Estimates from a network trained on simulations for materials that may not exist (not first-principles results)

Calculations on O-site N in SrCa₂O₃ (space group P3̄m1, #164) with ML-HSE06 hybrid DFT (remark: further charges may be stable) yield an acceptor ionization energy (0/-) of 2.49 eV.